formula  theory  remark  result
Sc2O3/GaP interface  ML-r2SCAN with hybrid band edges  a learned potential made the glass; this method failed a lab check  conduction band lineup (Sc2O3 measured from GaP) 1.32 eV
La0.7Hf0.3ON0.43/GaN interface  ML-r2SCAN with hybrid band edges  a learned potential made the glass; this method failed a lab check  conduction band lineup (La0.7Hf0.3O1N0.43 measured from GaN) 1.08 eV